At the ML-DFT-HSE06 level, MnPdTeO6 [P312] shows an estimated band gap of 2.52 eV. At the ML-DFT-HSE06 level, BaScZnO4 [I4mm] shows an estimated band gap of 0.00 eV. At the ML-DFT-HSE06 level, CsLu(BH4)4 [I4_1/a] shows an estimated band gap of 7.59 eV. According to ML-DFT-HSE06, ordered K0.75Cs0.25O2 [Fmmm] has an estimated band gap of 1.15 eV. According to ML-DFT-HSE06, Ba8AlRh7F40 [P-1] has an estimated band gap of 2.74 eV. At the ML-DFT-HSE06 level, Ca2ZrMnAs4 [P2/m] shows an estimated band gap of 0.00 eV. At the ML-DFT-HSE06 level, K5Rb10Li9Hf12O36 [C2/m] shows an estimated band gap of 5.24 eV. At the ML-DFT-HSE06 level, RaAgBi4Te3Se3 [P-42m] shows an estimated band gap of 0.00 eV. At the ML-HSE06+D3 level, YGa3S6 [R3m] shows an estimated band gap of 1.64 eV. At the ML-DFT-HSE06 level, SrHf3MnCoP3 [I-4m2] shows an estimated band gap of 0.00 eV. According to ML-GW (G0W0@r2SCAN), Ba4Ga7CoC8 [I4/mcm] has an estimated band gap of 0.52 eV. At the ML-DFT-HSE06 level, CsCPaSe3 [P2_1/m] shows an estimated band gap of 1.40 eV. According to ML-DFT-HSE06, Te2Sb2O11 [P4_1] has an estimated band gap of 2.72 eV. At the ML-DFT-HSE06 level, MgInAlSiO6 [C2/c] shows an estimated band gap of 4.74 eV. At the ML-DFT-HSE06 level, Ba2ScSe2ClO4 [P-1] shows an estimated band gap of 2.82 eV. At the ML-DFT-HSE06 level, NaAgSe [P4/nmm] shows an estimated band gap of 0.99 eV. At the ML-DFT-HSE06 level, TlTcCl4 [P-1] shows an estimated band gap of 2.20 eV. According to ML-DFT-HSE06, Ba6Sn3Te2O18 [Imm2] has an estimated band gap of 2.26 eV. According to ML-DFT-HSE06, Cu3RhAl3Ge2 [P-62m] has an estimated band gap of 0.00 eV. At the ML-DD-RSH-CAM level, ordered Ge0.9Si0.1 [Imm2] shows an estimated band gap of 0.86 eV. According to ML-DFT-HSE06, h-LiMnBO3 has an estimated band gap of 4.19 eV. According to ML-DFT-HSE06, Li2MgNiF6 [R3] has an estimated band gap of 6.69 eV. At the ML-DFT-HSE06 level, Ti6IrCu [Pm-3] shows an estimated band gap of 0.00 eV. According to ML-DFT-HSE06, TiRh4Zn2Sn [P4/mmm] has an estimated band gap of 0.00 eV. According to ML-HSE06 with spin-orbit coupling, SrSiAs2 [R-3m] has an estimated band gap of 0.08 eV. According to ML-HSEsol, CuHg11Zn12Se24 [Pm] has an estimated band gap of 0.19 eV. According to ML-G0W0 with spin-orbit coupling, BeMnO3 [R-3c] has an estimated band gap of 2.41 eV. According to ML-DFT-HSE06, Mg2ZnP2 [Ibca] has an estimated band gap of 1.78 eV. According to ML-DFT-HSE06, Gd8Ga7BO24 [P-1] has an estimated band gap of 5.85 eV. At the ML-DFT-HSE06 level, RbBaCrH6 [Cc] shows an estimated band gap of 4.50 eV. At the ML-DFT-HSE06 level, Sc8C3OSe3 [R-3m] shows an estimated band gap of 0.00 eV. According to ML-DFT-HSE06, Fr3KS4 [R-3m] has an estimated band gap of 2.39 eV.